an ML model of the study of adsorption in HSE06+D4 (starting from r²SCAN's structures) gives the trigonal In8Y3Te6P3Se3 (12-34) surface (P-3m1) a HSE06+D4 adsorption energy of hydrogen of -0.32 eV.